Estimates, from a fitted model

Columns: ML-estimated formation enthalpy [eV/at.]; ML-estimated Debye temperature [K]; ML-estimated bulk modulus [GPa]; ML-estimated linear thermal expansion coefficient [10⁻⁶/K]
dysprosium manganese iron oxide DyMn₀.₂₅Fe₀.₇₅O₂.₉₆₈ = -2.90 459 177 9
Br₃O = -0.11 127 8.9 40
Co₂SO₅ = -1.48 430 78 11
HfCo3 = -0.31 322 179 11
La₃BrF₁₂ = -3.67 302 70 19
AgAsN₂ = 0.35 371 131 7.1
Ho₃NbZnO₆F₄ = -3.56 397 139 10
terbium antimonide Tb₂Sb = -1.03 233 68 12
Ca3CO5 = -2.91 483 87 13
dysprosium copper oxide Dy₂CuO₄ = -3.03 382 149 12
Ta3Nb4Ge2Pt2 = -0.49 303 225 7.5
Cs4HgBi3Cl15 = -1.48 132 15.0 33
BaS₃O₄ = -1.78 250 27.5 20
lithium boride Li₃B = -0.10 469 26.8 28
intermetallic Ga₂W = -0.03 327 160 10
Nd2HgO4 = -2.82 275 109 10
intermetallic Sc₅Pd₂₄ = -0.51 304 165 11
SrGe₂Bi₂O₈ = -1.93 308 60 8
potassium palladium fluoride KPdF₃ = -2.20 307 67 16
Hf5Ge4 = -0.79 314 143 10
Na₅HPt₂O₇ = -1.37 328 61 22
intermetallic LaAl₀.₃₅Ni₄.₆₅ = -0.30 369 136 12
strontium lutetium hydride Sr₃LuH₉ = -0.60 376 46.1 16
lutetium germanide LuGe₂ = -0.62 284 85 14